The numbers that follow are not calculations or measurements: all are machine-learned estimates of what the specified method would give. Some random noise has been added.

For reference, the surrogate DFT-r2SCAN segregation energy per atom (most stable interface position minus a position inside the semiconductor) for lanthanum monosilicide on germanium(110) with one Al atom in place of a host Ge atom at the interface (remark: an idealized interface) is about -0.4 eV.
What does surrogate DFT-HSE06 give for the pair binding energy (neutral pair from neutral constituents, positive means attraction) of the Nb<sub>i</sub>–Sc<sub>B</sub> complex in zinc-blende BAs? 1.8 eV.
For the E_bind (isolated defects minus complex) for neutral pair from neutral constituents of C on Zn's site next to interstitial vanadium in zinc-blende ZnS (F-43m), surrogate DFT-HSE06 yields 5.4 eV.
Density functional theory with surrogate DFT-HSE06 puts the E_bind (energy cost of separating the pair) for neutral pair from neutral constituents for a Co dopant on a Ge site adjacent to a Fe dopant on a Si site in zincblende Si₀.₅Ge₀.₅ (alloy with ordered site occupancy) at 0.7 eV.
[surrogate DFT-HSE06] The pair binding energy for neutral defects (> 0 is attractive) for a vacancy of Al next to Li on Al's site in zinc-blende AlAs (F-43m) is 1.0 eV.
Within surrogate DFT-r2SCAN, the bulk-to-interface segregation energy for Ga on a host lattice site at the interface that silicon(111) forms with cadmium (remark: an idealized interface) comes to about -0.60 eV.
In the case of Bi on Ge's site next to Ta on Ge's site in zinc-blende SiGe (F-43m, an ordered alloy), the binding energy of the complex for neutral defects (positive means attraction) from surrogate DFT-HSE06 is 0.3 eV.
